Every entry in this file is a machine-learned estimate of what the listed functional would return, not a calculated or measured result. Some random noise has been added.

Question: For interstitial carbon at the interface between Yb3Ge5 and germanium(111) (remark: an idealized interface), what is the segregation energy (negative when the best interface site is more stable than a site inside the semiconductor) in estimated r²SCAN? Answer: -2.0 eV.
System: one tellurium atom in place of a host Si atom placed at the calcium-on-SiGe(001) interface (remark: an idealized interface); functional: estimated r²SCAN; segregation energy (energy change on moving the dopant from inside the semiconductor to its most stable interface site): about -3.13 eV.
For the work of separation (relaxed, with the impurity staying on whichever surface gives the lower energy) for the platinum(111)/baddeleyite-structured zirconia(001) interface with 5.6e14 sulfur atoms per square centimetre (remark: this method failed a lab check: a work of adhesion's change between two substrates), the estimated r²SCAN+rVV10 value is about 0.45 J/m².
[estimated HSE] The binding energy (positive if they attract) (between neutral defects) for a Ru interstitial complexed with substitutional Br on the O site in tetragonal SrTiO3 is -0.1 eV.
Based on estimated HSE, the binding energy (positive if they attract) (between neutral defects) for the complex formed by a substitutional hydrogen atom and a substitutional oxygen atom in germanium (Ge) is estimated at 1.7 eV.
Next is molybdenum(110) deposited over manganese at an areal density of 9.9 nm^-2 on polar orthorhombic hafnia-structured hafnium oxide (100) (remark: not checked against measurements), where estimated r²SCAN puts the relaxed work of adhesion at about 1.7 J/m².
The estimated HSE number for the binding energy (positive if bound) for neutral pair from neutral constituents of the fluorine–gold complex (F_i–Au_i) in C-type Y2O3 is 2.1 eV.
Within estimated HSE, the association energy for neutral pair from neutral constituents (energy released on pairing) for Ni on Si's site next to interstitial Cu in diamond cubic Si (Fd-3m) comes to 1.92 eV.
If you need the minimum segregation energy (interface minus semiconductor interior, at the most favourable site) for zirconium at an interstitial site located at the SiGe(110)/iridium (fcc) boundary (remark: an idealized interface), estimated r²SCAN gives -4.0 eV.
Within estimated r²SCAN, the relaxed work of adhesion for the potassium(110)/Ti-terminated Ti2AlN(0001) interface with 9.6e14 boron atoms per square centimetre (remark: not checked against measurements) comes to 1.5 J/m².
This section concerns the chlorine interstitial at the vanadium nitride/silicon(110) interface (remark: an idealized interface), whose bulk-to-interface transfer energy (dopant energy at the best interface site minus that in the semiconductor) in estimated r²SCAN is -4.3 eV.
For an interface holding 6.2e14 atoms/cm² of nitrogen between Al3Sc(111) and C49-structured titanium disilicide (010) (remark: not checked against measurements), the work of separation (relaxed separated slabs minus the joined interface, per unit area, with the impurity on its preferred side) at the estimated r²SCAN level of theory is 1.7 J/m².
Result for the phosphorus-on-Si substitution at the interface of silicon(001) with an overlayer of yttrium diboride (relaxed from COD 1510853) (remark: an idealized interface), estimated r²SCAN level, interfacial segregation energy: about -1.5 eV.
If estimated HSE is used for diamond cubic Si (Fd-3m) containing one nitrogen atom in an interstitial position attached to the dopant-decorated vacancy Se2V, the resulting capture energy (drop in energy on adding one neutral interstitial to the neutral cluster) is about 3.0 eV.
Modelling the Sb_Si–Te_Si center in diamond cubic silicon with estimated HSE, one finds that the binding energy (positive if they attract) (between neutral defects) is 0.1 eV.
Based on estimated r²SCAN, the work of separation after relaxation for iridium oxide (110) covered first with chlorine impurities at 8.0e14 cm⁻² and then with palladium(001) (remark: not checked against measurements) is estimated at 0.5 J/m².
Note that the estimated HSE E_b (neutral defects, energy cost of separating the pair) for an interstitial silver atom next to beryllium substituting for silicon in β-Si3N4 (P6_3/m) is 4.9 eV.
